crystal	space group	case	method	remark	result
Au$_{8}$Pt	I4/mmm	-	ML-r²SCAN	-	predicted band gap 0.00 eV
Ta (110)/La-ended X1 oxyorthosilicate-type La$_{2}$SiO$_{5}$ (010)	-	-	ML-r2SCAN+rVV10 with HSE06 band edges	-	electron barrier 1.79 eV
Ba$_{3}$NiO$_{9}$Ru$_{2}$	P6$_{3}$/mmc	-	ML-r2SCAN+U and PBEsol+U	-	electronic permittivity 6.88
tetragonal ZrO$_{2}$ (001) with a cubic FeCo (110) overlayer, fit 3	-	-	ML-r2SCAN+rVV10 with HSE06 band edges	this method failed a lab check	electron barrier 1.30 eV
BaHfSSe$_{2}$	P4/mmm	-	ML-r2SCAN+rVV10	-	static permittivity 66
Si$_{0.35}$B$_{0.2}$C$_{0.06}$H$_{0.39}$ glass (2.007 g/cm3)	-	-	ML-r2SCAN+rVV10	a learned potential made the glass	Young's modulus 86 GPa
cubic YH$_{2}$ (110) grown on tetragonal ZrSiSe (001)	-	-	ML-r2SCAN+rVV10	this method failed a lab check	work of separation 1.20 J/m²
Te$_{64}$Zr$_{36}$ glass	-	-	ML-r2SCAN+rVV10	a learned potential made the glass	density 5.68 g/cm³
BN$_{3}$O$_{7}$P$_{4}$	Cc	-	ML-r²SCAN	-	shear modulus 49 GPa
Co$_{2}$GeSe$_{12}$Ta$_{4}$	C2/m	-	ML-r2SCAN+rVV10	-	shear modulus 22.5 GPa
Ta$_{2}$Te$_{5}$	P2/m	-	ML-r2SCAN+rVV10	-	predicted band gap 0.00 eV
Ba$_{8}$In$_{8}$Na$_{8}$O$_{3}$S$_{21}$	Cmcm	Br$_{S}$	ML-r2SCAN+rVV10 with HSE06 band edges	further charges may be stable	transition level above valence band (+1/0) 2.60 eV
O$_{3}$SnZn	R3c	Cl$_{O}$, growth conditions giving the lowest defect formation energy	ML-r2SCAN with HSE06 band edges	further charges may be stable	formation energy with Fermi level in mid gap 0.87 eV
BaCO$_{3}$	Pnma	N$_{O}$, growth conditions giving the lowest defect formation energy	ML-r2SCAN with HSE06 band edges	further charges may be stable	formation energy with Fermi level in mid gap 2.04 eV
cubic KTaO$_{3}$ (110) with a cubic Pt (111) overlayer	-	-	ML-r2SCAN+rVV10 with HSE06 band edges	this method failed a lab check	electron barrier 0.40 eV
V3MnRu4	Pmmm	(102) surface	ML-r²SCAN	-	surface energy 2.72 J/m2
AgPrS$_{3}$Sn	Cmcm	-	ML-HSE	4f levels left out	predicted band gap 1.99 eV
MnSe$_{3}$SrZn	Cmcm	H$_{i}$, growth conditions giving the lowest defect formation energy	ML-r2SCAN with HSE06 band edges	further charges may be stable	formation energy with Fermi level in mid gap 1.87 eV
Cr$_{2}$Ga$_{3}$O$_{12}$Sb$_{2}$Sr	P$\bar{1}$	-	ML-r2SCAN+U	-	shear modulus 60 GPa
GaAs0.125Sb0.875/AlAs0.1875Sb0.8125 on InAs(001)	-	-	ML-HSE06 with spin–orbit coupling	this method failed a lab check	hole barrier from the first layer into the second 0.51 eV
Mn4Cu2PdPt11	Pm	-	ML-r²SCAN	-	bulk modulus 209 GPa
amorphous Zr51N25In20Sr4 oxynitride with 17% N	-	-	ML-r²SCAN	a learned potential made the glass	static dielectric constant 21.6
monoclinic ScTaO$_{4}$ (110)/Tb$_{2}$O$_{3}$ (110) [Ia$\bar{3}$] junction	-	-	ML-r2SCAN+rVV10 with HSE06 band edges	4f levels left out	valence offset (film less substrate) -0.21 eV
Cd(OH)$_{2}$·H$_{2}$O	R3	-	ML-r²SCAN	-	energy of formation -1.09 eV/atom